Task: estimate the ML-r2SCAN+rVV10 result for a-Ge₀.₃₅Sb₀.₂₆Se₀.₁₉S₀.₂ (remark: a learned potential made the glass).
Answer: E 32.2 GPa

Task: estimate the ML-r2SCAN+rVV10 result for amorphous silicon aluminum oxynitride (Al/(Si+Al) = 0.35, N/(N+O) = 0.5) (remark: a learned potential made the glass).
Answer: E 177 GPa